Neural-network predictions for possibly hypothetical materials

| Compound | Symmetry | Functional | Estimated band-gap energy [eV] |
|---|---|---|---|
| Ca2La2NbAs5 | Pmc21 | ML-r2SCAN | 0.0 |
| Ca2Mg2SiTe3PbO13 | Pm | ML-r2SCAN+rVV10 | 3.3 |